# Predictions of a model fitted to DFT for materials that may not exist

Calculations on Ag (001) on top of Si-terminated La2SiO5 (010) with ML-r²SCAN+rVV10 (remark: this method failed a lab check) yield an ideal work of separation (W_sep) of 0.67 J/m2.
Calculations on Be8Si3Ag6Te11Se6 in P-421m with ML-HSE06 hybrid DFT yield an estimated energy band gap of 1.77 eV.